Neural-network predictions for materials that may not exist:

| crystal | functional | valence offset (film less substrate) [eV] |
|---|---|---|
| Ca$_{2}$Si(001)/ThOSe(001) heterostructure | ML-r²SCAN+rVV10 with HSE06 band edges | 1.52 |
| Fm-3m K2S(110) on P-3m1 MgAl2C2(0001) | ML-r²SCAN+rVV10 with HSE06 band edges | -1.98 |